Neural-network predictions for known or invented materials (not simulated directly).

We ran ML-HSE06 with spin–orbit coupling on the GaAs/GaAs0.4375P0.5625 heterojunction, pseudomorphic on GaAs0.8125Sb0.1875(001) (remark: this method failed a lab check) and found that its conduction band lineup (GaAs0.4375P0.5625 measured from GaAs) is 0.3 eV.
We ran ML-r2SCAN+rVV10 on Nb3V2Ge3N (space group P63/mcm) and found that its predicted E_gap is 0.0 eV.